At the ML-r²SCAN level, dilute-limit Bi incorporation in Sr (space group #194) shows a heat of solution from its element of -2.02 eV.